Estimated by a model fitted to DFT

- BaO2(110)/Na3As(0001): ML-predicted r2SCAN+rVV10 work of separation (WoS) 0.65 J/m^2
- Hf3Si2(110)/Ca2Sn(100): ML-predicted r2SCAN+rVV10 (remark: this method failed a lab check: work of separation) work of separation (WoS) 1.81 J/m^2
- RbTmS2(0001)/Rb2S5(001): ML-predicted r2SCAN+rVV10 work of separation (WoS) 0.36 J/m^2
- HfB2(0001)/TaN(10-10) [P-6m2]: ML-predicted r2SCAN+rVV10 work of separation (WoS) 4.31 J/m^2
- In(101)/OsO2(110) (rutile structure): ML-predicted r2SCAN+rVV10 (remark: this method has passed no lab check, and failed one on pairs that react) interfacial cleavage energy 1.74 J/m^2
- Pbcn FeAl3Si2(001) on Fm-3m Au(100): ML-predicted r2SCAN+rVV10 work of separation (WoS) 3.55 J/m^2
- K2PtCl6(100)/SrSe(100): ML-predicted r2SCAN+rVV10 work of separation (WoS) 0.25 J/m^2
- P-3m1 Sb2Te(0001) on P-3m1 TiSe2(0001): ML-predicted r2SCAN+rVV10 work of separation (WoS) 0.32 J/m^2
- Fm-3m Na2Te(111) on P-3m1 MgAl2C2(0001): ML-predicted r2SCAN+rVV10 work of separation (WoS) 0.41 J/m^2
- HoTl(110)/Ag2F(01-11): ML-predicted r2SCAN+rVV10 work of separation (WoS) 2.63 J/m^2
- Cr2O3(01-12)/YNbO4(010): ML-predicted r2SCAN+rVV10 work of separation (WoS) 1.84 J/m^2
- FeNi(101)/Mo3Ge(100): ML-predicted r2SCAN+rVV10 work of separation (WoS) 4.14 J/m^2
- R-3m KLaO2(0001) on F-43m GaP(111)A: ML-predicted r2SCAN+rVV10 work of separation (WoS) 0.41 J/m^2
- Na2Se(110)/Ca2SnO4(101): ML-predicted r2SCAN+rVV10 work of separation (WoS) 0.85 J/m^2
- PrHg(110)/LaRh2(110): ML-predicted r2SCAN+rVV10 work of separation (WoS) 2.87 J/m^2
- DyH2(111)/LaMg2(100): ML-predicted r2SCAN+rVV10 work of separation (WoS) 1.26 J/m^2